Neither calculated nor measured, every value below is a machine-learned model's estimate of what the named method would find. Some random noise has been added.

Within ML-estimated r²SCAN, the relaxed separation work for the Sn(100)/δ-MoN-type MoN(0001) boundary decorated with an amount of manganese equivalent to 2/3 ML (remark: not checked against measurements) comes to 1.93 J/m².
The work of separation that ML-estimated r²SCAN assigns to the interface between Au(111) and rock salt-type KCl(001) containing an amount of boron equivalent to 0.88 ML (remark: not checked against measurements) is about 0.0 J/m².
For Au(001) deposited over 4.3 atoms/nm² of manganese on anti-CdI2-type Nb2C(01-12) (remark: not checked against measurements), ML-estimated r²SCAN gives the separation energy per unit area (after relaxation, impurity kept on the side that minimizes the energy) as 3.2 J/m².
Note that the ML-estimated r²SCAN relaxed film-substrate work of separation for Ir(111)/delafossite-type PtCoO2(11-20) with 6.9 carbon atoms per square nanometre between film and substrate (remark: not checked against measurements) is about 1.8 J/m².
For the relaxed work of separation of TiSi2(111) (C54 type) coated with Al3Sc(111), with nitrogen at a coverage of 2/3 ML at the boundary (remark: this method has passed no lab check, and failed one on pairs that react), ML-estimated r2SCAN+rVV10 yields about 1.4 J/m².
We report the ML-estimated r2SCAN+rVV10 work of adhesion (energy per area to part the interface into relaxed surfaces, leaving the impurity where the energy is lower) for an interface holding boron at 0.50 monolayer coverage between Pb(001) and C40-type TaSi2(11-21) (remark: this method has passed no lab check, and failed one on pairs that react) as 1.2 J/m².
The ML-estimated r2SCAN+rVV10 result for the relaxed separation work of the Nb(110)/rock salt-type MgO(001) interface after the addition of hydrogen at a coverage of 0.44 ML (remark: this method failed a lab check: a work of adhesion's change between two substrates) is about 0.5 J/m².
The ML-estimated r2SCAN+rVV10 data give the relaxed work of separation for a film of Cr(110) on lithium niobate-type LiTaO3(10-10) with 9.9 atoms/nm² of boron at the interface (remark: this method failed a lab check: a work of adhesion's change between two substrates) as 2.0 J/m².
Method: ML-estimated r2SCAN+rVV10; property: relaxed work of separation; structure: the interface between Bi(0001) and tugarinovite-type MoO2(-101) containing 8.9e14 chlorine atoms per square centimetre (remark: this method has passed no lab check, and failed one on pairs that react); value: 0.5 J/m².
